AlGaZnSiAs₄ (space group I-4), T = 300 K | ML-r²SCAN | phonon frequency at which cumulative κ_lat reaches 50% of the total 49.7 cm-1
AlMgOP (space group Pca2₁), T = 300 K | ML-r²SCAN | phonon frequency at which cumulative κ_lat reaches 50% of the total 95 cm-1